formula & symmetry & system & method & remark & result \\
\hline
Zn2OSe & I-42d, no. 122 & C replacing O (C_O) & ML-r2SCAN with HSE06 band edges & further charges may be stable & acceptor ionization energy (0/1−) 1.29 eV \\
V3Nb4TaNi4O24 & P1, no. 1 & - & ML-r2SCAN+U & - & compression modulus 156 GPa \\
Cs8Cd3HgRu4O16 & I-4 & - & ML-r2SCAN & - & mh 23.9 m_0 \\
Ti2PdS4 & C2/m, no. 12 & - & ML-PBEsol + spin-orbit coupling & - & bulk resistivity at room temperature 89 uOhm cm \\
beryllium aluminate (BeAl2O4) & Pnma, no. 62 & (201) surface plane & ML-r2SCAN+rVV10 & - & surface energy 2.30 J/m2 \\
Al2AgAsTe2 & I-4m2, no. 119 & (116) surface plane, from the bulk band edges & ML-r2SCAN+rVV10 & - & ionisation energy 5.12 eV \\
SnAl5Ir5 & P-6m2, no. 187 & - & ML-r2SCAN & - & bare plasma frequency ωpl 4.60 eV \\
non-crystalline 70.1SiO2-18.2Al2O3-11.7Ta2O5 (mol%) & - & - & ML-r2SCAN & a learned potential made the glass & energy of formation per atom -2.95 eV atom⁻¹ \\
Y2HfS5 & Pbam & (010) surface & ML-r2SCAN+rVV10 & - & ionisation energy 6.29 eV \\
Ga4SiSnS5 & P-1, no. 2 & - & ML-r2SCAN+rVV10 & - & mh 0.83 m_0 \\
Ga2InN3 & Cmc21, no. 36 & Ni replacing In (Ni_In) & ML-DD-RSH-CAM & further charges may be stable & acceptor ionization energy (0/1−) 1.51 eV \\
non-crystalline 46.4Ta2O5-35.5Nb2O5-18.2BaO (mol%) & - & - & ML-r2SCAN with HSE06's shift & a learned potential made the glass; this method failed a lab check & estimated band gap energy by the Tauc method 4.37 eV \\
Hf2Se5 & Cmcm, no. 63 & - & ML-r2SCAN+rVV10 & without LO-TO splitting & highest Γ-point phonon frequency 255 cm⁻¹ \\
CuZn3InS5 & Cm & at 300 K & ML-r2SCAN+rVV10 & - & isotopically pure lattice thermal conductivity 10.5 W/(m·K) \\
Pa4F3O2 & R-3, no. 148 & - & ML-r2SCAN & - & estimated band gap 0.00 eV \\
Cu5Y3LaCa & P-62m, no. 189 & - & ML-r2SCAN & - & bare plasma frequency ωpl 3.29 eV \\
InxGa1−xAs (x = 0.5)–Si0.65625Ge0.25Sn0.09375 heterointerface (substrate: Ge(001)) & - & - & ML-HSE06 + spin-orbit coupling & this method failed a lab check & Ev(In0.5Ga0.5As) - Ev(Si0.65625Ge0.25Sn0.09375) -0.01 eV \\
indium tellurate (In2TeO6) & P321, no. 150 & Cl replacing O (Cl_O), optimal growth conditions for forming the defect & ML-r2SCAN with HSE06 band edges & further charges may be stable & E_form (EF at midgap) 1.11 eV \\
BaxPb1−xHfO3 (x = 0.5)–SrSnO3 heterointerface (substrate: LaInO3(001)) & - & - & an ML model of a dielectric-dependent hybrid + spin-orbit coupling & this method failed a lab check & Ev(Ba0.5Pb0.5HfO3) - Ev(SrSnO3) 0.96 eV \\
InSiP3 & Pnma, no. 62 & Se replacing P (Se_P) & ML-r2SCAN with HSE06 band edges & further charges may be stable & acceptor ionization energy (0/1−) 0.55 eV \\
H2LuMnTe4 & P2/m, no. 10 & - & ML-r2SCAN+rVV10 & - & compression modulus 29.1 GPa \\
IrRhNdLaO6 & P2/c, no. 13 & - & ML-r2SCANh & - & high-frequency dielectric constant ε∞ 6.97 \\
Al2Ti5C3 & R-3m, no. 166 & neutral C monovacancy (V_C), in the carbon-rich limit & ML-r2SCAN & - & E_form 2.89 eV \\
β-Al1.5In0.25Ga0.25O3–β-Al0.25In0.25Ga1.5O3 heterointerface (substrate: β-Ga2O3(−201)) & - & - & an ML model of a dielectric-dependent hybrid + spin-orbit coupling & this method failed a lab check & Ev(β-Al1.5In0.25Ga0.25O3) - Ev(β-Al0.25In0.25Ga1.5O3) -0.32 eV \\
Mo2RhPt & Pmm2 & - & ML-PBEsol & - & bulk resistivity at room temperature 13.3 uOhm cm \\
Pd9AgIn9Sc7 & Cmmm, no. 65 & (201) surface plane & ML-r2SCAN & - & E_vac − EF 4.08 eV \\
GaRhGe & F-43m, no. 216 & (210) surface plane & ML-r2SCAN & - & surface energy 1.08 J/m2 \\
amorphous Pb54Mg46 oxide & - & - & ML-r2SCAN+rVV10 & a learned potential made the glass & ΔE_form -1.90 eV atom⁻¹ \\
antifluorite Mg2Si(111)/perovskite NdScO3(100) interface & - & - & ML-r2SCAN+rVV10 & this method failed a lab check & W_sep 1.09 J/m2 \\
ZnxMg1−xSe (x = 0.1875)–InxGa1−xP (x = 0.875) heterointerface (substrate: In0.3125Ga0.6875As(110)) & - & - & ML-HSE06 + spin-orbit coupling & this method failed a lab check & Ec(In0.875Ga0.125P) - Ec(Zn0.1875Mg0.8125Se) -0.56 eV \\
NiCaSi2O6 clinopyroxene & - & - & ML-r2SCAN+U and HSE06 & - & static relative permittivity 8.0 \\
non-crystalline Ge12Sb4S84 & - & - & an ML model of a learned potential & - & ρ_mass 2.35 g/cm³ \\